orthorhombic LuSbO4 [No. 18] | ML-r2SCAN+rVV10 | predicted band gap 3.1 eV
Ba2Ta5O9 [P4/mmm], neutral Ba vacancy, Ba-rich | ML-r²SCAN | formation energy 3.3 eV
orthorhombic Ca4B2ON4 [No. 64] | ML-r²SCAN | mean electron effective mass 0.7 m_e
HfIn4N [C2/c], (100) surface | ML-r²SCAN | adsorption energy of NH3 by r2SCAN -0.5 eV
monoclinic Ti2Nb4C3As3 [No. 15] | ML-r²SCAN | bulk modulus 203 GPa
stack of two CaCl2(H2O)2 monolayers | ML-r2SCAN+rVV10 (remark: this method failed a lab check) | work of separation 0.41 J/m²
amorphous Hf0.64Al0.19Ti0.17O1.905 | ML-r²SCAN (remark: a learned potential made the glass) | static dielectric constant 19
monoclinic mercury calcium oxide Hg2Ca3O5 [No. 5] | ML-r2SCAN+rVV10 | predicted band gap 2.1 eV
orthorhombic FeSiAsP [No. 24] | ML-r²SCAN | electronic permittivity 19
triclinic thallium hafnium fluoride Tl2HfF6 [No. 1] | ML-r²SCAN (remark: without LO-TO splitting) | highest zone-center phonon frequency 584 cm-1
monoclinic intermetallic RhPdCu3(1 1 0) [No. 8] | ML-r²SCAN | surface energy 1.9 J/m2
tetragonal intermetallic VMoNi [No. 129] | ML-r²SCAN | plasma frequency 4.2 eV